Estimates for ideal, clean interfaces

tetragonal Nb₃Si₂(100) grown on cubic ZnSe(110)
functional: surrogate r2SCAN+rVV10
remark: this method failed a lab check: work of separation
work of separation W_sep: 1.9 J m⁻²

Fm-3m HfB12(111) on Pm-3m HfRu(111)
functional: surrogate r2SCAN+rVV10
work of separation W_sep: 5.49 J m⁻²

tetragonal WSi₂(001) grown on A15 Nb₃Au(100)
functional: surrogate r2SCAN+rVV10
work of separation W_sep: 4.25 J m⁻²

P63/mmc Pt2Si3(10-10) on Pm-3m ZrIr3(100)
functional: surrogate r2SCAN+rVV10
work of separation W_sep: 4.67 J m⁻²

orthorhombic Fe₃Al₂Si₄(010) grown on fcc Cu(100)
functional: surrogate r2SCAN+rVV10
work of separation W_sep: 3.16 J m⁻²

monoclinic Te₂O₅(100) grown on rhombohedral ZrCl₂(0001)
functional: surrogate r2SCAN+rVV10
work of separation W_sep: 0.36 J m⁻²

cubic YZn(100) grown on rhombohedral PdCoO₂(011̄5)
functional: surrogate r2SCAN+rVV10
work of separation W_sep: 4.61 J m⁻²

cubic Fe(110) grown on cubic InP(110)
functional: surrogate r2SCAN+rVV10
remark: this method failed a lab check: work of separation
work of separation W_sep: 2.48 J m⁻²